A fitted model's guesses for known or invented materials (not first-principles results)

When BaLa2MoSe7 (P2_1) is calculated with ML-r²SCAN+U, the inverse volume compressibility is 41 GPa.
When Sr2CaGa2 (R-3m) is calculated with ML-DFT (r2SCAN), the inverse volume compressibility is 25 GPa.